Machine-learning estimates, not calculations

GeO2, +1 state of Br in interstitial configuration, rutile
functional: ML-estimated r2SCAN
hopping barrier for long-range diffusion: 0.66 eV